compound; space group; method; remark; result
monoclinic ScZr2Au6; C2/m, No. 12; ML-r2SCAN; -; plasma frequency ω_p 3.25 eV
trigonal CsInSnCl6; P312, No. 149; ML-HSE06; -; estimated E_gap 3.73 eV
amorphous In37Ge29W25Ga9 oxide; -; ML-r2SCAN+rVV10; a learned potential made the glass; ΔE_form -1.93 eV per atom
trigonal CaSe2O6; P-31m, No. 162; ML-r2SCAN; -; estimated E_gap 2.57 eV
V3Rh2Pt; P4/mmm; ML-r2SCAN; -; estimated E_gap 0.00 eV
rhombohedral NaMn4Ag8Cl24; R-3, No. 148; ML-r2SCAN+U+rVV10; -; estimated E_gap 0.00 eV
glassy GaTeS (atomic ratio Ga:Te:S = 20:23:57); -; ML-HSE06; a learned potential made the glass; estimated E_gap (excl. tail states) 1.56 eV
orthorhombic CrCo6Si5; Cmmm, No. 65; ML-r2SCAN, quasi-harmonic to first order; -; direction-averaged linear expansion coefficient α_L(300 K) computed with the r2SCAN functional 9.4 ppm/K